Estimates, from a fitted model

Columns: ML-estimated refractive index; ML-estimated bulk modulus [GPa]; ML-estimated total thermal conductivity [W m⁻¹ K⁻¹]
HgC₂S₂ | 2.32, 14, 2.0
KNbB2O6 | 1.78, 47, 3.3
titanium iron fluoride (TiFeF₆) | 1.60, 15, 1.9
CsAuC2N2 | 1.67, 14, 1.4
MnOCl2 (C2/m) | 2.32, 26, 2.3
N₂Sr₃ | 2.64, 61, 2.4
Zn0.992Cd0.01Te0.97Sb0.028 (F-43m) | 2.81, 49, 6.9
Zn(CO)₂ | 1.79, 61, 3.4
Al₂Fe₃Ge₃O₁₂ | 1.92, 180, 4.1
cesium potassium fluoride (Cs₀.₀₈K₀.₉₂F) | 1.37, 31, 3.1
BaBr₁.₉₇Cl₀.₀₃O₇H₂ | 1.68, 29, 1.1
rubidium aluminum cadmium chloride (RbAl₃CdCl₁₂) | 1.57, 11, 0.63
NaAuGe₂O₆ | 1.91, 62, 4.2
NaYbC₂O₆ (C2/c) | 1.64, 70, 3.9
cobalt palladium fluoride (Co₀.₈Pd₀.₂F₃) | 1.75, 28, 2.9
NH4MgF3 | 1.39, 33, 3.4
Ag₃PS₃ | 2.61, 34, 0.37
VLi₃PCO₇ | 1.65, 69, 2.3
K1.9Rb0.1SeO4 | 1.52, 27, 1.3
lanthanum manganese beryllium oxide (La₂MnBeO₆) | 2.30, 160, 3.2
K3MgC2ClO6 | 1.53, 39, 1.4
CoCuF₇Na₂ | 1.47, 47, 2.0
Na₀.₉₄H₀.₀₆BaP₃O₉ (P1̄) | 1.58, 47, 1.3
Ti0.8Ru0.2O2 (P21/c) | 2.71, 220, 3.3